Estimates for ideal, clean interfaces

formula  functional  remark  work of separation [J/m²]
Cmcm TiSi2(001) on P4/mmm FeNi(101)  surrogate r2SCAN+rVV10  -  3.7
ZrSiSe(001)/Ru(10-10) stack  surrogate r2SCAN+rVV10  -  1.9
TaGe2(0001)/SeO2(100) stack  surrogate r2SCAN+rVV10  this method failed a lab check: work of separation  1.4
Mo(110)/BeF2(10-10) stack  surrogate r2SCAN+rVV10  this method failed a lab check: work of separation  0.8
I4/mcm CoSn2(100) on R-3m Ti8C5(0001)  surrogate r2SCAN+rVV10  -  3
LiH(100)/Ga2AsP(001) [zincblende (100)] stack  surrogate r2SCAN+rVV10  -  0.7
OsB2(210)–Cr(110) interface  surrogate r2SCAN+rVV10  this method has passed no lab check, and failed one on pairs that react  4.1
Mo2B(001)/TiC(100) stack  surrogate r2SCAN+rVV10  -  4.1
ZrSiO4(101)–Fe(110) interface  surrogate r2SCAN+rVV10  this method failed a lab check: a work of adhesion's change between two substrates  1.7
MgAg(100)/VTc(110) stack  surrogate r2SCAN+rVV10  -  2.7
Pm-3m HoTl(110) on P42/mnm CoF2(110)  surrogate r2SCAN+rVV10  this method failed a lab check: work of separation  2.1
P-62m TaN(11-20) on P4/mmm MnPt(101)  surrogate r2SCAN+rVV10  -  2.6
PdCoO2(0001)/InBr(010) stack  surrogate r2SCAN+rVV10  this method failed a lab check: work of separation  2
BaMoO3(111)/RuP2(010) stack  surrogate r2SCAN+rVV10  this method failed a lab check: work of separation  2.9
LiZn(110)/ZnTiO3(10-14) stack  surrogate r2SCAN+rVV10  this method failed a lab check: work of separation  1.3
CuSe2(010)/LiCl(100) stack  surrogate r2SCAN+rVV10  this method failed a lab check: work of separation  0.2
Pm-3m TiRe(110) on I41/amd HfSiO4(110)  surrogate r2SCAN+rVV10  this method failed a lab check: work of separation  1.8
Zn(0001)/NiSb(0001) stack  surrogate r2SCAN+rVV10  -  2.6
Ca2SiO4(100)/Ba3MgNb2O9(11-20) stack  surrogate r2SCAN+rVV10  -  1.2
TiC(100)/Ru(0001) stack  surrogate r2SCAN+rVV10  -  3.8
Im-3m Li(110) on Fm-3m RbH(100)  surrogate r2SCAN+rVV10  this method failed a lab check: work of separation  0.4
B-ended AlB2(0001)–Y(0001) interface  surrogate r2SCAN+rVV10  this method has passed no lab check, and failed one on pairs that react  4.3
YB12(110)/MgPdF6(01-12) stack  surrogate r2SCAN+rVV10  this method failed a lab check: work of separation  3.9
Lu(0001)/SrMg2Sb2(0001) stack  surrogate r2SCAN+rVV10  this method failed a lab check: work of separation  1.5